rhombohedral Ta4Ca3O12F2 (R-3m) by ML-r2SCAN shifted to the HSE06 gap => no(589 nm) 2.01
tetragonal AuZr2YN (P4/mmm) by ML-DFT-r2SCAN => resistivity × MFP along the best axis 18.6 ×10⁻¹⁶ Ω m²
YAlCuNiO5 (P-1) by ML-r2SCAN+U => maximum local magnetic moment 1.64 Bohr magnetons
Mg4Cu3 (R-3) by ML-DFT-r2SCAN => resistivity × MFP along the best axis 10.6 ×10⁻¹⁶ Ω m²